Estimated by a model fitted to DFT

monoclinic HfO2, complex of one H atom in an interstitial position and a single Cr interstitial at nearest-neighbour separation; estimated HSE06 (remark: shallow levels aren't counted); E(+5/+4) − E_VBM 0.9 eV
HfZrO4 (space group Pc), La atom occupying a Zr site next to Si in place of one Zr atom, an ordered alloy; estimated HSE06 (remark: shallow levels aren't counted); transition level above valence band (-1/-3) 5.3 eV
diamond cubic Si, Au_Si-Pd_Si pair; ML-estimated HSE06 (remark: shallow levels aren't counted); location of ε(0/-1) above the valence band edge 0.6 eV
wurtzite AlN, Ti_Al-Co_i complex; ML-predicted HSE06 (remark: shallow levels aren't counted); (+2/+1) level measured from the valence band maximum 2.64 eV
alpha-quartz SiO2 (space group P3221), nearest-neighbor pair of a Si interstitial and F on the O site; ML-estimated HSE06 (remark: shallow levels aren't counted); location of ε(+3/+1) above the valence band edge 1.84 eV